Learned estimates of DFT results for known or invented materials (not first-principles results).

Task: estimate the ML-HSE06 + spin-orbit coupling result for the junction between GaSb and In$_{0.25}$Al$_{0.75}$As$_{0.5625}$Sb$_{0.4375}$ (substrate: In$_{0.5625}$Al$_{0.4375}$As(001)).
Answer: predicted band gap of the first layer 0.66 eV